This document contains no calculations or measurements, only machine-learned estimates of what each named method would give. Some random noise has been added.

When the Hf_Zn–O_i complex in zinc selenide ZnSe is treated with estimated HSE06, the binding energy (positive if they attract) (between neutral defects) is about 4.3 eV.
When Co on Zn's site next to H on Te's site in ZnTe (F-43m) is treated with estimated HSE06, the binding energy E_b (positive means attraction) for neutral defects is 1.3 eV.
We consider the tellurium–cobalt complex (Te_O–Co_i) in θ-Al2O3, for which the estimated HSE06 pairing energy (neutral defects, energy cost of separating the pair) is -0.1 eV.
Note that the estimated r2SCAN+rVV10 relaxed work of separation for the Au(111)/Nb-terminated aluminium diboride-type NbB2(0001) interface with boron at 1/4 monolayer coverage (remark: this method has passed no lab check, and failed one on pairs that react) is 4.1 J/m2.
In the case of the bismuth-chromium pair (Bi_{Si}–Cr_{i}) in zinc-blende Si0.5Ge0.5 (compositionally ordered alloy), the complex binding energy for neutral defects (positive means attraction) from estimated HSE06 is 0.1 eV.
